## Ba5 O11 V2 (C2/c)
ML-HSE06 results
estimated electronic band gap: 4.31 eV

## SrGe2O4 (P21/c)
ML-r²SCAN and HSE06 results
static εr: 9.0

## Ba2 Cs2 Te3 (I4/mmm), (116) face
ML-PBEsol results
specific surface energy: 0.22 J m-2

## Ac1 F1 Se1 (P6_3/mmc), missing Ac atom
ML-r²SCAN with HSE06 band edges results
remark: further charges may be stable
charge-state transition level (+/0) referenced to the VBM: 0.62 eV

## melt-quenched amorphous YCuSiP (atomic ratio Y:Cu:Si:P = 69:11:5:15)
ML-r2SCAN results
remark: a learned potential made the glass; the modulus is about 15% above a fully relaxed glass's
elastic modulus: 56 GPa

## amorphous Si72Al19Y9 oxynitride with 50% N
ML-r²SCAN+rVV10 results
remark: a learned potential made the glass
energy of formation from the elements: -2.08 eV per atom

## Ti3MnZnFe4Ni2 (P4/mmm)
ML-r2SCAN results
modulus of rigidity: 68 GPa

## H12 Mo1 N4 O4 Pd1 (I4_1/amd)
ML-r²SCAN+rVV10 results
ΔHf: -0.74 eV per atom

## Bi4Si3O12(100)/AlNbO4(110) (P2/c), fit 2
ML-r²SCAN+rVV10 with HSE06 band edges results
band offset VBM(Bi4Si3O12) − VBM(AlNbO4): 0.52 eV

## YbPdZn (Pnma)
ML-r2SCAN results
bulk modulus: 82 GPa

## Ag1 F7 Rh2 (P4_2/mnm)
ML-r2SCAN results
modulus of rigidity: 23.2 GPa

## glassy B29.1Si6.7Ba3.5O60.6
ML-r²SCAN with HSE06's shift results
remark: a learned potential made the glass; this method failed a lab check
estimated optical band gap Eg from the Tauc plot: 7.20 eV

## Cd1 Mg2 S2 Se1 (P3m1)
ML-r²SCAN+rVV10 results
estimated electronic band gap: 2.19 eV

## 1L MoSe2 contacted by Pb(111)
ML-r²SCAN+rVV10 results
rigid work of separation: 0.43 J m-2

## As1 Ba1 Se3 (P2_1/c), Cu substituting for Se
ML-r²SCAN+rVV10 with HSE06 band edges results
remark: further charges may be stable
charge-state transition level (0/-) referenced to the VBM: 1.36 eV

## Ir1 Rh2 Zn9 (P-1)
ML-r2SCAN results
electron-phonon resistivity at 300 K: 22.8 uOhm cm